Estimates from a network trained on simulations for possibly hypothetical materials.

With ML-r2SCAN with HSE06 band edges, we obtain for Ga on As's site in ZnSiAsP (I212121) (in the growth that favours it most) (remark: further charges may be stable) a formation energy with the Fermi level at midgap of 1.8 eV.

Calculations on the Mg_{Y} defect in monoclinic YAl3N4 (Cm) with an ML model of the study of a defect (r2SCAN, against HSE06's band edges) (remark: further charges may be stable) yield a defect formation energy (DFE) with EF at the center of the band gap, under defect-favoring growth conditions of -1.0 eV.

With ML-r2SCAN+rVV10 with HSE06 band edges, we obtain for In on Cd's site in Cd2ZnSe2S (Cmc21) (in the growth that favours it most) (remark: further charges may be stable) a formation energy with the Fermi level at midgap of -0.3 eV.

With ML-r2SCAN with HSE06 band edges, we obtain for the Co_{Mg} defect in trigonal barium magnesium tantalate (P-3m1) (in the growth regime where the defect forms most readily) (remark: further charges may be stable) a formation energy with the Fermi level at midgap of 0.1 eV.

With ML-r2SCAN+rVV10 with HSE06 band edges, we obtain for the Vac_{Se} defect in rhombohedral LiTaSe2 (R3m) (in the growth regime where the defect forms most readily) (remark: further charges may be stable) a formation energy with the Fermi level at midgap of 1.8 eV.

Calculations on the Vac_{S} defect in triclinic HgMo3S4 (P-1) (in the growth regime where the defect forms most readily) with ML-r2SCAN with HSE06 band edges (remark: further charges may be stable) yield a formation energy with the Fermi level at midgap of 1.7 eV.

Calculations on the Zr_{Ta} defect in orthorhombic bismuth tantalate with an ML model of the study of a defect (r2SCAN, against HSE06's band edges) (remark: further charges may be stable) yield a defect formation energy (DFE) with EF at the center of the band gap, under defect-favoring growth conditions of 0.1 eV.

With ML-r2SCAN+rVV10 with HSE06 band edges, we obtain for the I_{Se} defect in monoclinic lanthanum diselenide (P21/c) (in the growth regime where the defect forms most readily) (remark: further charges may be stable) a formation energy with the Fermi level at midgap of 1.5 eV.